Within ML-r2SCAN+rVV10, bilayer CrSe2S7 (remark: this method failed a lab check) is found to have a work of separation of 0.25 J/m².
Within ML-r2SCAN+rVV10, double-layer NbRuTe<sub>4</sub> (remark: this method failed a lab check) is found to have a work of separation of 0.37 J/m².